ML estimates (not calculations).

ML-DFT (r2SCAN) run on La2Hg2TaN5 (P1) finished: net magnetization = 0.000 μB/atom
ML-r²SCAN+U run on CsW2O6 (R3m) finished: VLT (10 nm film) = 97 %
ML-hybrid DFT (HSE06) run on Cs3O(CO2) (I4cm) finished: predicted minimum direct band gap with spin-orbit coupling = 2.34 eV
ML-DFT (r2SCAN) run on SrIn5PdRuPt2 (P4mm) finished: absorption cross section per unit volume of a small sphere in water from 400 to 700 nm = 21.7 μm²/μm³